Surrogate-model predictions:

a-Te-Ga-Se-Ge (27 at.% Ga, 23 at.% Se and 9 at.% Ge, balance Te) by ML-r2SCAN+rVV10 (remark: a learned potential made the glass) => modulus of elasticity in tension 27 GPa